Estimated by a model fitted to DFT

wurtzite GaN [P63mc], Cl on N's site next to interstitial Li by ML-estimated DFT-HSE06 => binding energy (positive if they attract) (Fermi level at the valence band's top) -0.85 eV
baddeleyite-type hafnium oxide, Vac$_{\mathrm{O}}$–Ag$_{\mathrm{Hf}}$ complex by estimated DFT-HSE06 => binding energy (positive if they attract) (between neutral defects) 7.17 eV
4H-SiC [P63mc], N on Si's site next to O on C's site by ML-predicted DFT-HSE06 => binding energy (positive if they attract) (Fermi level at the conduction band's bottom) 2.67 eV
cubic scandium oxide [Ia$\bar{3}$], H$_{\mathrm{i}}$–C$_{\mathrm{i}}$ complex by ML-DFT-HSE06 => binding energy (positive if they attract) (C_i(+4) + H_i(+1) → C_i–H_i(+5)) -0.83 eV
silicon (Si), N$_{\mathrm{i}}$–Zn$_{\mathrm{Si}}$ complex by surrogate DFT-HSE06 => binding energy (positive if they attract) (Zn_Si(0) + N_i(+1) → Zn_Si–N_i(+1)) 1.51 eV
quartz (silica) [P3$_2$21], Lu$_{\mathrm{Si}}$–Ga$_{\mathrm{Si}}$ complex by estimated DFT-HSE06 => binding energy (positive if they attract) (Ga_Si(-1) + Lu_Si(0) → Ga_Si–Lu_Si(-1)) 0.57 eV
cuprous oxide (Cu$_2$O) [Pn$\bar{3}$m], Y$_{\mathrm{Cu}}$–Si$_{\mathrm{Cu}}$ complex by estimated DFT-HSE06 => binding energy (positive if they attract) (Si_Cu(0) + Y_Cu(+1) → Si_Cu–Y_Cu(+1)) 0.88 eV
magnesium oxide (MgO), Cd$_{\mathrm{Mg}}$–Ca$_{\mathrm{Mg}}$ complex by estimated DFT-HSE06 => binding energy (positive if they attract) (Ca_Mg(0) + Cd_Mg(-1) → Ca_Mg–Cd_Mg(-1)) 0.08 eV
cassiterite (tin dioxide), Sn$_{\mathrm{i}}$–Li$_{\mathrm{i}}$ complex by ML-predicted DFT-HSE06 => binding energy (positive if they attract) (Fermi level at mid-gap) -1.1 eV
IGZO (InGaZnO$_4$) [P2/m], Si$_{\mathrm{In}}$–Be$_{\mathrm{In}}$ complex, compositionally ordered alloy by ML-predicted DFT-HSE06 => binding energy (positive if they attract) (Be_In(+1) + Si_In(+1) → Be_In–Si_In(+2)) 0.37 eV
β-Ga2O3 [C2/m], interstitial H next to interstitial Na by ML-estimated DFT-HSE06 => binding energy (positive if they attract) (Fermi level at mid-gap) -0.22 eV
monoclinic zirconia, O$_{\mathrm{i}}$–Ca$_{\mathrm{Zr}}$ complex by ML-DFT-HSE06 => binding energy (positive if they attract) (between neutral defects) 1.4 eV